Calculated results with some random noise added

1. monoclinic HfO2 (P21/c), Ta on Hf's site next to Y on Hf's site: approximate DFT-HSE06 (+/0) donor level above the valence band 0.2 eV
2. theta-aluminum(III) oxide (C2/m), oxygen-site vacancy adjacent to an oxygen-site vacancy: approximate DFT-HSE06 E_b (positive means attraction) for neutral defects -0.14 eV
3. bixbyite scandium sesquioxide, fluorine substitutional on oxygen adjacent to a scandium-site vacancy: approximate DFT-HSE06 (remark: the host may rearrange around F_O–v_Sc(+2); the host may rearrange around F_O–v_Sc(+1)) (2+/+) double donor level above the valence band 0.77 eV
4. rutile germanium(IV) oxide (P42/mnm), silicon substitutional on germanium adjacent to an oxygen-site vacancy: approximate DFT-HSE06 E_b (positive means attraction) for (Si_Ge–V_O)²⁺ formed from Si_Ge⁰ + V_O²⁺ 0.23 eV
5. beta-Ga2O3 (C2/m), Cl on O's site next to Li on Ga's site: approximate DFT-HSE06 (remark: the host may rearrange around Cl_O–Li_Ga(+2)) (2+/+) double donor level above the valence band 0.35 eV
6. 3C-SiC (F-43m), B on C's site next to B on C's site: approximate DFT-HSE06 (-/2-) double acceptor level above the valence band 1.96 eV
7. elemental silicon, gold at a substitutional site adjacent to gallium at a substitutional site: approximate DFT-HSE06 (remark: at or just beyond a band edge in HSE06) (2+/+) double donor level above the valence band -0.42 eV
8. aluminium nitride, oxygen diffusing interstitially, charge state -2: approximate DFT-r2SCAN migration barrier in the (0 0 1) plane 1.07 eV